Learned estimates of DFT results for possibly hypothetical materials (not calculations)

CaSr2Al2Sb4 (calcium strontium aluminum antimonide) (space group C2/m)
functional: ML-r²SCAN+rVV10
elastic constant (C11): 68 GPa